{"formula": "AlZrInC (aluminum zirconium indium carbide)", "sg": "P6̄m2", "xc": "ML-r2SCAN meta-GGA", "shear modulus [GPa]": 60}
{"formula": "Sr₂AlPt₃Si₄ (strontium aluminum platinum silicide)", "sg": "P4̄m2", "xc": "ML-r2SCAN meta-GGA", "shear modulus [GPa]": 52}
{"formula": "Y-Rh-In compound YRh₃In₂", "sg": "P3̄m1", "xc": "ML-r2SCAN meta-GGA", "shear modulus [GPa]": 55}
{"formula": "Mo₄Ga₂C₃ (molybdenum gallium carbide)", "sg": "P6̄m2", "xc": "ML-r2SCAN meta-GGA", "shear modulus [GPa]": 132}
{"formula": "Ba-La-Ga compound Ba₅LaGa₄", "sg": "P2/m", "xc": "ML-r2SCAN meta-GGA", "shear modulus [GPa]": 12.9}
{"formula": "Cd2AlO2N", "sg": "P63mc", "xc": "ML-r2SCAN meta-GGA", "shear modulus [GPa]": 42.5}
{"formula": "YRhGeF", "sg": "P4/nmm", "xc": "ML-r2SCAN meta-GGA", "shear modulus [GPa]": 52}
{"formula": "Ta₄Ru₅Ge (tantalum ruthenium germanide)", "sg": "P4/mmm", "xc": "ML-r2SCAN meta-GGA", "shear modulus [GPa]": 78}